Note: every value here is a machine-learned estimate of the named method's result; none was calculated or measured. Some random noise has been added.

The entry for ZrO2(110) (polar orthorhombic hafnia structure) coated with Pd(111), with 6.7e14 atoms/cm² of Mn at the boundary (remark: this method failed a lab check: a work of adhesion's change between two substrates) records the ML-r2SCAN+rVV10 separation energy per unit area (after relaxation, impurity kept on the side that minimizes the energy) as about 2.87 J/m².
We consider Cu(111) on bixbyite-type Y2O3(110) with 6.3 atoms of C per square nanometre where the two meet (remark: not checked against measurements), for which the ML-r2SCAN relaxed adhesion energy (work per area to split the interface, minimized over which surface keeps the impurity) is 1.0 J/m2.
Q: What is the ML-r2SCAN relaxed separation work (lower of the values for leaving the impurity on the film or on the substrate) for the Pd(111)/ZrO2(111) (baddeleyite structure) boundary decorated with 0.67 ML of C (remark: not checked against measurements)? A: about 0.3 J/m².
We report the ML-r2SCAN work of adhesion (energy per area to part the interface into relaxed surfaces, leaving the impurity where the energy is lower) for TiN(001)/polar orthorhombic hafnia-type HfO2(100) with 5.5e14 atoms/cm² of F between film and substrate (remark: not checked against measurements) as 1.16 J/m2.
Our ML-r2SCAN+rVV10 estimate of the relaxed adhesion energy (work per area to split the interface, minimized over which surface keeps the impurity) for the W(110)/PtSi(111) (MnP structure) stack with O at 2.3 atoms per nm² between the layers (remark: this method has passed no lab check, and failed one on pairs that react) is 3.3 J/m².
The ML-r2SCAN result for the relaxed adhesion energy (work per area to split the interface, minimized over which surface keeps the impurity) of Tl(0001)/Zr-ended 211 MAX-type Zr2SnC(0001) with O impurities at 1.2e15 cm⁻² between film and substrate (remark: not checked against measurements) is 0.2 J/m2.
We consider molybdenum disilicide-type WSi2(110) coated with W(110), with Zr at a dose of 8.5e14 cm^-2 at the boundary (remark: this method has passed no lab check, and failed one on pairs that react), for which the ML-r2SCAN+rVV10 relaxed separation work is 3.9 J/m².
The ML-r2SCAN data give the relaxed adhesion energy (work per area to split the interface, minimized over which surface keeps the impurity) for HfN(001) (rock salt structure) coated with In(101), with a sheet density of 1.2e15 B atoms per cm² at the boundary (remark: not checked against measurements) as 1.5 J/m².
Next is the Pt3Sn(111)/rutile-type MgF2(101) junction incorporating 3.0e14 atoms/cm² of Mg (remark: this method failed a lab check: a work of adhesion's change between two substrates), where ML-r2SCAN+rVV10 puts the interfacial work of separation (both surfaces relaxed, impurity retained by the one that binds it more strongly) at 1.23 J/m2.
For reference, the ML-r2SCAN+rVV10 work of separation (relaxed, with the impurity staying on whichever surface gives the lower energy) for Pb(111) deposited over 2.9 Cr atoms per square nanometre on B-ended aluminium diboride-type VB2(0001) (remark: this method has passed no lab check, and failed one on pairs that react) is about 1.97 J/m2.
This section concerns the Cu3Au(111)/rutile-type IrO2(110) boundary decorated with S at a dose of 5.8e14 cm^-2 (remark: not checked against measurements), whose work of adhesion (energy per area to part the interface into relaxed surfaces, leaving the impurity where the energy is lower) in ML-r2SCAN is 0.5 J/m².
With exchange and correlation described by ML-r2SCAN+rVV10, the separation energy per unit area (after relaxation, impurity kept on the side that minimizes the energy) for the interface between Pt(111) and SrF2(110) (fluorite structure) containing 4.3 atoms of Cl per square nanometre (remark: this method failed a lab check: a work of adhesion's change between two substrates) is about 0.30 J/m2.
ML-r2SCAN+rVV10 puts the work of separation (relaxed separated slabs minus the joined interface, per unit area, with the impurity on its preferred side) for a film of Co(0001) on TaN-ended ε-Fe2N-type Ta2N(-12-11) with Cl impurities at 1.1e15 cm⁻² at the interface (remark: this method has passed no lab check, and failed one on pairs that react) at 0.98 J/m2.
The ML-r2SCAN+rVV10 functional places the relaxed work of adhesion for a film of Pt(111) on YOF(0001) (rhombohedral oxyfluoride structure) with 3.5 atoms/nm² of H at the interface (remark: this method failed a lab check: a work of adhesion's change between two substrates) at about 0.5 J/m2.
With exchange and correlation described by ML-r2SCAN, the work of separation (relaxed, with the impurity staying on whichever surface gives the lower energy) for Ag(111) deposited over 4.7 O atoms per square nanometre on Ti-ended Ti2AlC(0001) (211 MAX structure) (remark: not checked against measurements) is 1.5 J/m2.
For Rh(001) on polar orthorhombic hafnia-type ZrO2(100) with 1.3e15 atoms/cm² of O trapped beneath the film (remark: this method failed a lab check: a work of adhesion's change between two substrates), we find the ML-r2SCAN+rVV10 relaxed film-substrate work of separation to be about 0.6 J/m2.
For the work of separation after relaxation of the Ta(110)/MoN(10-10) (δ-MoN structure) interface with O at an areal density of 7.8 nm^-2 (remark: not checked against measurements), ML-r2SCAN yields 1.51 J/m².
